formula	symmetry	functional	ΔHf [eV per atom]
LiYS2	R-3m	ML-r2SCAN+rVV10	-2.13
GeCr2W2O3F9	R32	ML-r2SCAN+U	-2.46